| compound | space group | functional | bulk modulus [GPa] |
|---|---|---|---|
| tetragonal V2MoPd | P4/nmm, #129 | ML-PBEsol | 221 |